Machine-learning estimates, not calculations

crystal	method	remark	work of separation [J/m²]
Fm-3m ScSb(100) on I-42d MgSiAs2(101)	ML-predicted r²SCAN+rVV10	this method failed a lab check: work of separation	0.83
film of cubic HoTe(100) on anti-Ruddlesden–Popper Ca4Bi2O(001)	ML-predicted r²SCAN+rVV10	this method failed a lab check: work of separation	0.54